# Properties predicted by machine learning for materials that may not exist (not first-principles results)

ScTi<sub>2</sub>Rh<sub>3</sub> (space group P4/mmm) by ML-r2SCAN → transverse sound speed 2.51 km/s
BiSb11 (space group Cm) by ML-r2SCAN+rVV10 → transverse sound speed 1.86 km/s